Machine-learning estimates for known or invented materials (not first-principles results).

Q: What does ML-r2SCAN with HSE06's shift give for a-As8Ga51S41 (remark: a learned potential made the glass; this method failed a lab check)?
A: The estimated Tauc gap is 1.79 eV.

Task: estimate the ML-DFT-r2SCAN result for a dilute Si impurity in cubic W [#223].
Answer: heat of solution from its element 0.19 eV

Q: What does ML-DFT-r2SCAN give for the monoclinic Li8GeO3N2(0 0 1) surface [#5]?
A: The ionization potential is 3.48 eV.

Q: What does ML-r2SCAN with HSE06 band edges give for the BaSi6/Si(110) interface (remark: this method failed a lab check)?
A: The electron barrier is 0.66 eV.

Task: estimate the ML-r2SCAN+D3 result for a-Ge7Sb12Se39Te42 (remark: a learned potential made the glass).
Answer: estimated gap without tail states 1.08 eV

Q: What does ML-DFT-HSE06 give for cubic CsBaBiWO6 [#216]?
A: The estimated band gap is 3.11 eV.

Q: What does ML-r2SCAN+U give for rhombohedral Mn(CO3)2 [#148] (at 300 K)?
A: The isotopically pure lattice thermal conductivity is 14.6 W/(m K).

Task: estimate the ML-r2SCAN+rVV10 result for Ba3Sr3Ag4S8 [P1].
Answer: estimated band gap 1.94 eV

Q: What does ML-HSE06+SOC give for Al0.875Ga0.125As/Al0.1875Ga0.8125P on GaAs(001) (remark: this method failed a lab check)?
A: The hole barrier from the first layer into the second is -0.10 eV.

Q: What does ML-DFT-r2SCAN give for the tetragonal Gd6Zr2NbCd3Ru3(1 1 0) surface [#123]?
A: The surface energy is 1.24 J/m2.

Task: estimate the ML-DFT-r2SCAN result for the orthorhombic EuAl2Ge(0 0 1) surface [#62].
Answer: surface energy 0.92 J/m2

Q: What does ML-r2SCAN with HSE06 band edges give for substitutional Sr on the Ac site (SrAc) in rhombohedral AgAcSe2 [#166] (remark: further charges may be stable)?
A: The transition level above valence band (0/-1) is 0.10 eV.

Q: What does ML-HSE06+SOC give for Ge0.15625Si0.84375/AlAs0.4375P0.3125Sb0.25 grown on Ge(110) (remark: this method failed a lab check)?
A: The electron barrier from the first layer into the second is 0.22 eV.

Task: estimate the ML-r2SCAN+rVV10 result for tetragonal BaRhIrSb2 [#119].
Answer: plasma frequency 3.76 eV

Q: What does ML-r2SCAN+rVV10 give for monoclinic Zn4In2BS4N3 [#14]?
A: The estimated band gap is 1.71 eV.

Q: What does ML-DFT-r2SCAN give for the IrO2/ZnO(0001) interface?
A: The interface energy is 1.17 J/m².